Surrogate-model predictions

compound & method & remark & work of separation [J/m²] \\
\hline
Fm-3m Cu(110) on P63/mmc Ti3Al(0001) & surrogate r2SCAN+rVV10 & - & 3.82 \\
Fm-3m Al(110) on Fm-3m BaSe(100) & surrogate r2SCAN+rVV10 & this method failed a lab check: work of separation & 0.51 \\